Values estimated by a neural network (not simulated directly):

ML-r2SCAN predicts that the (010) surface of Sr6Zn25Ga4Cu5 (space group Cmcm) has a specific surface energy of 0.91 J/m^2.